* GdO2 [C2/m], O vacancy: ML-r2SCAN with HSE06 band edges (remark: further charges may be stable) charge-state transition level (0/−1) referenced to the VBM 2.58 eV
* Lu<sub>6</sub>TeO<sub>12</sub> [R-3, No. 148], point defect V<sub>O</sub>: ML-r²SCAN (remark: further charges may be stable) charge-state transition level (0/−1) referenced to the VBM 3.91 eV